Machine-learning estimates, not calculations

cubic YPt3(110) covered by body-centered cubic Li(111); estimated r2SCAN+rVV10; work of separation: 3.61 J/m²